# Predictions of a model fitted to DFT for known or invented materials (not first-principles results)

compound, space group, method, wavenumber ν̃ of the most intense IR line [cm^-1]
Y2BiIrO8, Cmmm, ML-r2SCAN and HSE06, 493
BaZn2O3, Cmmm, ML-PBEsol+U, 261
In5P3Te3, P222_1, ML-r2SCAN+rVV10 and r2SCAN, 286
SnCl2, P21/c, ML-r2SCAN+rVV10 and r2SCAN, 105